The (100) surface of Li2WO4 (C2/m) was studied in ML-r2SCAN meta-GGA, where its E_surf equals 0.31 J/m2.
Within ML-r2SCAN+rVV10, amorphous Si₂₉H₅₉Al₁₂ (2.097 g/cm3) (remark: a learned potential made the glass) is found to have a Young's modulus (Y) of 76 GPa.
Within ML-r2SCAN+rVV10, monolayer SnSe/Pd(111) is found to have a rigid work of separation of 1.95 J/m2.
the InGaAs₂(110)–ScAs interface was studied in ML-r2SCAN meta-GGA, where its interface energy per unit area equals 0.77 J/m2.
Pd₅PbBi(100) (No. 8) was studied in ML-r2SCAN meta-GGA, where its E_surf equals 0.93 J/m2.
Within ML-r2SCAN meta-GGA, MoSi2 on AlSb(110) is found to have an interface energy per unit area of 1.83 J/m2.
Within ML-r2SCAN meta-GGA, the La impurity in Pt at T = 600 K is found to have a grain boundary segregation free energy of -1.40 eV.
amorphous Ge₅Si₃Se₅₇Te₃₅ was studied in ML-r2SCAN+D3 (remark: a learned potential made the glass), where its form. energy equals 0.01 eV atom⁻¹.
Within ML-r2SCAN meta-GGA, BaNi₄Zn(110) (No. 216) is found to have a workfunction of 2.97 eV.
the AlSb(001)–Ta₃Au interface was studied in ML-r2SCAN with HSE06 band edges (remark: this method failed a lab check), where its n-type Schottky barrier equals 1.00 eV.
Within ML-r2SCAN meta-GGA, a-SiO₂/(Pm,Gd)O_x/a-HfO₂ (Pm:Gd = 75:25 in the interlayer) (remark: a learned potential made the glass; this method failed a lab check; the HfO2 is largely crystalline) is found to have a ΔVt of -0.532 V.
Within ML-r2SCAN+rVV10, Sr₃Te₂Ir₃Pt₂Cl₂₀ (No. 8) is found to have an estimated electronic band gap of 0.23 eV.
The (110) surface of RuOs (Pm-3m) was studied in ML-DFT (PBEsol), where its E_surf equals 3.41 J/m2.
NdWMg₄ (No. 51) was studied in ML-r2SCAN meta-GGA, where its room-temperature resistivity equals 51 μΩ cm.
Within ML-r2SCAN meta-GGA, Pd₃As₂S₆(0001) (No. 164) is found to have an ionization potential (IP) of 5.84 eV.
Sc₁₀Zn₂Bi₂Pt₁₉ (No. 63) was studied in ML-r2SCAN meta-GGA (remark: without LO-TO splitting), where its highest-frequency Γ mode without LO–TO splitting equals 268 cm^-1.
La₃Al₂VO₉(311̄) (No. 12) was studied in ML-r2SCAN meta-GGA, where its ionization potential (IP) equals 3.86 eV.
Paired Al-on-Ge and Ge-on-Al antisites in InPt₂GeAl (No. 119) (charge: 0) was studied in ML-r2SCAN meta-GGA, where its close anti-site pair energy equals -0.02 eV.
Within ML-PBEsol + SOC, Nb₂CoZn₃ (No. 194) is found to have a room-temperature resistivity of 64 μΩ cm.
Fr₂Pd₃S₄ (No. 69) was studied in ML-HSE06 hybrid DFT, where its estimated electronic band gap equals 2.31 eV.
V_O[0] in Ba₃NiSb₂O₉ (No. 164) (O-rich) was studied in ML-r2SCAN+U, where its formation energy E_f equals 3.27 eV.
Within ML-r2SCAN+rVV10 with HSE06 band edges, F_Se in germanium diselenide (No. 14) (remark: further charges may be stable) is found to have a (+1/0) charge transition level above the VBM of 1.14 eV.
the B impurity in Pd at T = 800 K was studied in ML-r2SCAN meta-GGA, where its grain boundary segregation free energy equals -0.30 eV.
amorphous 53SiO₂-36MgO-11TiO₂ (mol%) was studied in ML-r2SCAN meta-GGA (remark: a learned potential made the glass), where its form. energy equals -2.95 eV atom⁻¹.